Estimates for ideal, clean interfaces

When tetragonal LaOF(100) on tetragonal BaAu2O4(110) is calculated with ML-r²SCAN+rVV10, the ideal work of separation (W_sep) is 0.84 J/m².
When cubic BaSnO3(100) on trigonal MgAl2C2(0001) is calculated with ML-r²SCAN+rVV10, the ideal work of separation (W_sep) is 2.27 J/m².
We ran ML-r²SCAN+rVV10 on ZrSi2-type HfGe2(021) on hexagonal BN(0001) (remark: this method failed a lab check: work of separation) and found that its ideal work of separation (W_sep) is 0.42 J/m².
We ran ML-r²SCAN+rVV10 on cubic LaPd3(100) on rhombohedral Bi(01-15) and found that its ideal work of separation (W_sep) is 2.02 J/m².
We ran ML-r²SCAN+rVV10 on hexagonal Zr(0001) on tetragonal AgAlSe2(103) (remark: this method failed a lab check: work of separation) and found that its ideal work of separation (W_sep) is 2.5 J/m².
We ran ML-r²SCAN+rVV10 on brownmillerite Ba2In2O5(100) on orthorhombic CaNb2O4(100) and found that its ideal work of separation (W_sep) is 3.09 J/m².
When the Ta(110)/C-terminated Ti3AlC(001) interface is calculated with ML-r²SCAN+rVV10 (remark: this method has passed no lab check, and failed one on pairs that react), the separation work is 4.2 J/m².
We ran ML-r²SCAN+rVV10 on the Li(110)/zinc blende-structured BN(110) interface (remark: this method failed its lab check) and found that its separation work is 1.46 J/m².